Estimates for ideal, clean interfaces

1. Pt2Te3(0001) [R-3m] deposited on CuAu(001) [P4/mmm]: ML-predicted r2SCAN+rVV10 work per unit area to separate the interface into two free surfaces 1.59 J m-2
2. Fd-3m LaNi2(110) on P63/mmc Ti2AlC(0001): ML-predicted r2SCAN+rVV10 work per unit area to separate the interface into two free surfaces 3.59 J m-2
3. K2S(111) [Fm-3m] deposited on ZnSiO3(100) [C2/c]: ML-predicted r2SCAN+rVV10 work per unit area to separate the interface into two free surfaces 1.2 J m-2
4. ZrSi2(021) [Cmcm] deposited on YSb(100) [Fm-3m]: ML-predicted r2SCAN+rVV10 work per unit area to separate the interface into two free surfaces 1.09 J m-2
5. P-62m Pd2Si(11-21) on P63/mmc AgCoO2(0001): ML-predicted r2SCAN+rVV10 (remark: this method failed a lab check: work of separation) work per unit area to separate the interface into two free surfaces 2.32 J m-2
6. Ta(110) [Im-3m] deposited on HfMo2(110) [Fd-3m]: ML-predicted r2SCAN+rVV10 work per unit area to separate the interface into two free surfaces 4.61 J m-2
7. CoSn(0001) [P6/mmm] deposited on Ti8C5(01-12) [R-3m]: ML-predicted r2SCAN+rVV10 work per unit area to separate the interface into two free surfaces 3.57 J m-2
8. Au(100) [Fm-3m] deposited on AgCuS(010) [Cmcm]: ML-predicted r2SCAN+rVV10 (remark: this method failed a lab check: work of separation) work per unit area to separate the interface into two free surfaces 1.32 J m-2
9. PtTe2(0001) [P-3m1] deposited on NaH(100) [Fm-3m]: ML-predicted r2SCAN+rVV10 (remark: this method failed a lab check: work of separation) work per unit area to separate the interface into two free surfaces 0.29 J m-2
10. Pnnm RuP2(101) on F-43m InAs(110): ML-predicted r2SCAN+rVV10 work per unit area to separate the interface into two free surfaces 1.44 J m-2
11. Bi2GeO5(100) [Cmc2_1] deposited on TiO2(112) [I4_1/amd]: ML-predicted r2SCAN+rVV10 work per unit area to separate the interface into two free surfaces 1.31 J m-2
12. F-43m AlP(110) on P21 Te2O5(001): ML-predicted r2SCAN+rVV10 work per unit area to separate the interface into two free surfaces 1.72 J m-2